A fitted model's guesses for possibly hypothetical materials (not calculations)

We ran ML-BEEF-vdW, on RPBE's structures on the (101̄0) face of hexagonal YPd₂Mg₃ in P6/mmm and found that its CO adsorption energy (BEEF-vdW) is -1.5 eV.
When the (100) surface of Mg11V8 in Pnma is calculated with an ML model of the study of adsorption in HSE06 (starting from r²SCAN's structures), the HSE06 adsorption energy of COOH is -1.8 eV.
We ran an ML model of the study of adsorption in HSE06 (starting from r²SCAN's structures) on the (112̄0) face of rhombohedral Zr₃Co₈Ni in R3m and found that its H adsorption energy (HSE06) is -0.9 eV.
When the (201) face of tetragonal Nb₂ReB₂ in P4/mbm is calculated with an ML model of the study of adsorption in HSE06 (starting from r²SCAN's structures), the HSE06 adsorption energy of CO is -2.2 eV.
We ran an ML model of the study of adsorption in HSE06 (starting from r²SCAN's structures) on the (0001) face of trigonal MgZn₂P₂ in P3̄m1 and found that its N adsorption energy (HSE06) is 1.7 eV.
When the (100) face of tetragonal Zr₅Ta₄C₅N₄ in I4/mmm is calculated with ML-RPBE, the adsorption energy of CO calculated with the RPBE functional is -1.1 eV.
We ran ML-BEEF-vdW, on RPBE's structures on the (101) face of orthorhombic Tb₃HfS₆ in Pnnm and found that its OH adsorption energy (BEEF-vdW) is -2.1 eV.
We ran ML-DFT-r2SCAN on the (112) face of tetragonal Pd₆AlSn in P4/mmm and found that its adsorption energy E_ads of H at the r2SCAN level is -0.7 eV.
When the (110) face of cubic Ir₂MnSb in Fm3̄m is calculated with an ML model of the study of adsorption in HSE06 (starting from r²SCAN's structures), the H adsorption energy (HSE06) is -0.8 eV.
When the (101̄0) face of hexagonal AcHgTl in P6₃mc is calculated with an ML model of the study of adsorption in HSE06 (starting from r²SCAN's structures), the N adsorption energy (HSE06) is -0.6 eV.
When the (111) face of fcc Au is calculated with an ML model of the study of adsorption in HSE06+D4 (starting from r²SCAN's structures), the HSE06-D4 adsorption energy of CO is -0.4 eV.
We ran ML-RPBE on the (001) face of monoclinic PuTe in P2/m and found that its H adsorption energy (RPBE) is -0.1 eV.
We ran ML-RPBE on the (001) face of orthorhombic MnMo₅Ga₆ in Immm and found that its Cl adsorption energy (RPBE) is -1.0 eV.
We ran ML-DFT-r2SCAN on the (100) face of orthorhombic Ca₅La₅Ge₆ in Amm2 and found that its adsorption energy E_ads of C at the r2SCAN level is 2.0 eV.
We ran ML-RPBE on the (512̄) face of monoclinic La₈Zn₇C₈Sb in Cm and found that its adsorption energy of OH calculated with the RPBE functional is -1.7 eV.
We ran ML-RPBE on the (110) face of cubic ordered Hg₀.₇₅Cd₀.₂₅Te in P4̄3m and found that its adsorption energy of OH calculated with the RPBE functional is 1.1 eV.
We ran an ML model of the study of adsorption in HSE06+D4 (starting from r²SCAN's structures) on the (0001) face of trigonal CsTa₁₄Si₁₄Sb₃₅ in P3 and found that its HSE06-D4 adsorption energy of CO is -0.3 eV.
We ran ML-DFT-r2SCAN on the (31̄2̄1) face of trigonal LaCrTiO₆ in P3̄1c and found that its E_ads of CO (r2SCAN) is -0.5 eV.
We ran an ML model of the study of adsorption in HSE06 (starting from r²SCAN's structures) on the (010) surface of Nb4AsP3Se4 in Immm and found that its H adsorption energy (HSE06) is -0.3 eV.
When the (101̄1) face of hexagonal Mg₆Sb₅ in P6₃/mmc is calculated with ML-RPBE, the adsorption energy of OH calculated with the RPBE functional is -1.0 eV.
When the (121) face of tetragonal VPt₄ in I4/m is calculated with ML-RPBE, the adsorption energy of OH calculated with the RPBE functional is -0.4 eV.
When the (0001) face of hexagonal Sc₉Ni₁₅Au₅ in P6₃/m is calculated with ML-DFT-r2SCAN, the adsorption energy E_ads of F at the r2SCAN level is -2.2 eV.
We ran ML-RPBE on the (110) face of tetragonal Rh₃S₂ in I4/mcm and found that its O adsorption energy (RPBE) is 1.2 eV.
We ran ML-DFT-r2SCAN on the (001) face of orthorhombic Ra₃IrO₅ in Immm and found that its adsorption energy E_ads of S at the r2SCAN level is -1.0 eV.
When the (112̄1) face of hexagonal Hf₃Au₄P₂ in P6̄2m is calculated with ML-RPBE, the H adsorption energy (RPBE) is -0.5 eV.
When the (110) surface of Mg3Ag20Ga6 in Fm-3m is calculated with ML-DFT-r2SCAN, the adsorption energy E_ads of S at the r2SCAN level is -1.5 eV.
We ran ML-BEEF-vdW, on RPBE's structures on the (112̄) face of monoclinic Cd₅Ga₂ in C2/c and found that its adsorption energy ΔE_H calculated with the BEEF-vdW functional is 0.4 eV.
We ran an ML model of the study of adsorption in HSE06 (starting from r²SCAN's structures) on the (113) face of tetragonal AuZnIn₄ in P4/mmm and found that its Cl adsorption energy (HSE06) is -0.8 eV.
We ran an ML model of the study of adsorption in HSE06+D4 (starting from r²SCAN's structures) on the (100) face of monoclinic MoO₃ in C2 and found that its HSE06-D4 adsorption energy of OH is 1.9 eV.
When the (131) face of orthorhombic FeIr₅ in Cmmm is calculated with ML-DFT-r2SCAN, the adsorption energy E_ads of O at the r2SCAN level is 0.2 eV.
When the (101) surface of SrMgMn in Pnma is calculated with an ML model of the study of adsorption in HSE06+D4 (starting from r²SCAN's structures), the oxygen adsorption energy E_ads at the HSE06-D4 level is -2.4 eV.
When the (110) face of tetragonal Ag₆AlSb in P4/mmm is calculated with ML-RPBE, the Cl adsorption energy (RPBE) is -0.9 eV.